# A fitted model's guesses for known or invented materials (not simulated directly)

formula; space group; system; method; result
CuGa3O5; P1; at 300 K; ML-DFT-r2SCAN; frequency ω at which the normalized cumulative κ_L reaches 90% 175 cm^-1
LaBiO3; P2_1/m; -; ML-r²SCAN shifted to the HSE06 gap; direct contribution to the absorption coefficient at 589 nm 0.0 per μm
GaOH; Pmn2_1; -; ML-DFT-HSE06; estimated direct gap E_g^dir 4.56 eV
SrMnSnS3; P2_1; 300 K; ML-r²SCAN+rVV10; median group velocity of heat-carrying phonons 1.81 km/s
TaSb3O8; Pa-3; -; ML-DFT-r2SCAN; Fröhlich α (holes) 5.2
ZrTiS4; P2/m; -; ML-r²SCAN+SOC; coefficient α of the SOC-induced valence-band spin splitting 0.0000 eV Å
Ca4GaSi3; Pmm2; -; ML-DFT-r2SCAN; best-axis ρλ 22.0 ×10⁻¹⁶ Ω m²
NaBN2H6; P2_1/c; -; ML-DFT-r2SCAN; elastic anisotropy (universal index) 1.12